compound	symmetry	method	result
SbAs₄P₃	#62	ML-r2SCAN	band gap E_g neglecting spin-orbit coupling (r2SCAN) 0.76 eV
WOsS₄	#51	ML-r2SCAN+D4	cell volume per atom 18.1 A^3/atom
SrTi2F10	C2	ML-r2SCAN	estimated V(∂E_g^dir/∂V) -0.53 eV
Sr2IrTaO6	Fm-3m	ML-r2SCAN	ν 0.310